# Properties predicted by machine learning for known or invented materials (not first-principles results)

MgMoGe4 (F-43m)
functional: ML-r²SCAN
single-crystal elastic constant C12: 61 GPa

Y2MnO4Ge2 (I4/mmm)
functional: ML-r²SCAN
spectral position of the reflectivity minimum: 485 nm

BiSbPN (P1, No. 1)
functional: ML-r²SCAN+rVV10
density of states at the Fermi level with spin-orbit coupling: 0.0598 per eV per atom

Sn₄TiPd₃La₂ (P321, No. 150)
functional: ML-r²SCAN
imaginary dielectric function ε2 (interband only) at 1 eV: 29.1